{"compound": "Li4GeO4", "space_group": "Cmcm", "system": "N on O's site", "method": "ML-HSE06 hybrid DFT", "remark": "further charges may be stable", "transition level above valence band (+1/0) [eV]": 1.36}
{"compound": "C4H4N2NiO10V4", "space_group": "Cmcm", "system": "C vacancy", "method": "ML-HSE06 hybrid DFT", "remark": "further charges may be stable", "transition level above valence band (+1/0) [eV]": 0.67}